Compound	Symmetry	Functional	Remark	Result
IrSbS4	C2/m	ML-r2SCAN and r2SCAN+rVV10	-	static dielectric constant 14
two-layer FeI2	-	ML-r2SCAN+rVV10	this method failed a lab check	work of separation 0.22 J/m²